## Sm$_5$Hf$_2$Sn$_3$F$_{35}$ [No. 14]
ML-r2SCAN+SOC results
CB spin splitting: 0 meV

## C14H22N2NiO4Se4 [P-1]
ML-r2SCAN+SOC results
CB spin splitting: 0 meV

## Rb$_3$V$_5$O$_{14}$ [No. 157]
ML-r2SCAN+SOC results
CB spin splitting: 0 meV

## Sr$_2$SeS [No. 141]
ML-r2SCAN+SOC results
CB spin splitting: 0 meV